According to ML-r2SCAN, Ac2In3PSe3S3 (P3m1) has a vibrational free energy (600 K) of -188 meV/atom.
At the ML-r2SCAN level, MnSe16O32 (P2/m) shows a vibrational free energy (600 K) of -64 meV/atom.